Surrogate-model predictions

formula, theory, ideal work of separation (W_sep) [J m⁻²]
TiH2(101) covered by Ir3Si(101), estimated r2SCAN+rVV10, 3.82